an ML model of the study of a defect (r²SCAN+rVV10, against HSE06's band edges) gives a hydrogen interstitial in Sb2OCl8 (space group C2/c) (remark: further charges may be stable) a defect formation energy at mid-gap under the most favorable growth conditions of 0.20 eV.